Machine-learned estimates follow: all values approximate what the named method would give, and none is a calculation or measurement. Some random noise has been added.

Modelling the Si-on-Sn substitution as a nearest neighbour of one O atom in an interstitial position in rutile SnO2 with ML-estimated HSE06, one finds that the complex binding energy (sum of the two neutral formation energies minus that of the neutral pair) is 0.06 eV.
Evaluating the binding energy for a single Fe interstitial paired with interstitial Ag at nearest-neighbour distance in SiGe (remark: all defects neutral) with ML-estimated HSE06 gives about 0.38 eV.
We report the ML-estimated HSE06 incremental interstitial binding energy for a dopant-vacancy complex of composition In3V in germanium with an interstitial Cu atom attached (remark: all defects neutral) as 1.9 eV.
Evaluating the binding energy of the added interstitial for one Ni atom in an interstitial position added to a cluster of two P substituted next to a vacancy in silicon (remark: all defects neutral) with ML-estimated HSE06 gives 3.3 eV.
In this work, the pair dissociation energy (energy needed to split the neutral pair into isolated neutral defects) for interstitial Pd and Re on the Ge sublattice side by side in SiGe, ordered as zinc blende (the real alloy is random) at the ML-estimated HSE06 level is 1.58 eV.
Note that the ML-estimated HSE06 pairing energy (isolated neutral defects minus neutral pair, positive if bound) for Cl at a site normally held by O adjacent to the Ca_Ce substitutional defect in fluorite CeO2 is 3.6 eV.
ML-estimated r2SCAN predicts the interface segregation energy for YRh on Si(111) with Ru at an interstitial site at the interface (remark: an idealized interface) to be about -2.4 eV.
Within the ML-estimated r2SCAN approximation, the interface segregation energy (lowest-energy interface site minus semiconductor bulk site) for the Ta2C/Si(001) heterointerface hosting F at an interstitial site (remark: an idealized interface) takes the value about -1.5 eV.
With the ML-estimated r2SCAN+rVV10 functional, the relaxed separation work for the Au(111)/scheelite-type BaWO4(001) interface with S impurities at 2.1e14 cm⁻² (remark: this method failed a lab check: a work of adhesion's change between two substrates) works out to 0.61 J/m2.
